Predictions of a model fitted to DFT:

According to ML-r2SCAN with HSE06 band edges, lithium on the calcium site (Li_Ca) in Al2As4Ca3 (C2/c, monoclinic) (in the growth environment that most promotes this defect) (remark: further charges may be stable) has a defect formation enthalpy with the Fermi energy at midgap of -0.1 eV.

At the ML-r2SCAN+rVV10 level, monolayer phosphorene on 1T-TaSe2 shows an ideal work of separation (unrelaxed) of 0.3 J/m^2.

At the ML-r2SCAN+U level, BNbO4 (Pbcn) (remark: without LO-TO splitting) shows a highest Γ-point phonon frequency of 1075 1/cm.

According to ML-r²SCAN, the (10-10) surface of BaBPO5 (P3121) has a VBM depth below vacuum of 6.9 eV.

At the ML-r²SCAN level, BaPtZn (21-30) (P-6m2, hexagonal) shows a specific surface energy of 0.7 J/m^2.

At the ML-HSE level, Sc6UO12 (R-3) shows an optical permittivity ε_opt of 4.2.

According to ML-r2SCAN+rVV10, BiCdIrPd4 (C2/m, monoclinic) has a predicted band-gap energy of 0.0 eV.

According to ML-r2SCAN with HSE06 band edges, a zirconium interstitial (Zr_i) in calcium zirconium oxide (CaZrO3) (I41/a, tetragonal) (in the growth environment that most promotes this defect) (remark: further charges may be stable) has a defect formation enthalpy with the Fermi energy at midgap of -1.3 eV.